ML-r2SCAN+rVV10 gives a film of tetragonal InPS₄ (100) on fcc Au (111) (remark: this method failed a lab check) an interfacial work of separation of 0.8 J/m².
ML-r2SCAN+rVV10 gives a film of rhombohedral RbErS₂ (101̄1) on hexagonal GaN (101̄0) (remark: this method failed a lab check) an interfacial work of separation of 0.7 J/m².
ML-r2SCAN+rVV10 gives a film of hexagonal PdTe (101̄0) on zircon-type HfSiO₄ (100) (remark: this method failed a lab check) an interfacial work of separation of 0.4 J/m².
ML-r2SCAN+rVV10 gives a film of orthorhombic ZrGe₂ (021) on cubic CuI (111)A (remark: this method failed a lab check) an interfacial work of separation of 0.7 J/m².